| crystal | theory | remark | result |
|---|---|---|---|
| amorphous Hf0.6Si0.4O1.22N0.52 on GaN | ML-r2SCAN with hybrid band edges | a learned potential made the glass; this method failed a lab check | band offset CBM(Hf0.6Si0.4O1.22N0.52) − CBM(GaN) 1.9 eV |
| amorphous Nb2Ge2O9/InGaAs2 interface | ML-r2SCAN with hybrid band edges | a learned potential made the glass; this method failed a lab check | band offset CBM(Nb2Ge2O9) − CBM(InGaAs2) 1.9 eV |